compound & symmetry & functional & elastic shear modulus [GPa] \\
\hline
Ca$_{3}$Bi$_{4}$ & Cmcm & ML-r²SCAN & 16 \\
Ba4SeS3 & Cmmm & ML-r2SCAN+rVV10 & 26 \\
NaTa9Nb2Sn2C10 & P-6m2 & ML-r²SCAN & 105 \\
Cu$_{2}$Pt$_{4}$Nb$_{5}$ & P2$_{1}$/m & ML-r²SCAN & 83 \\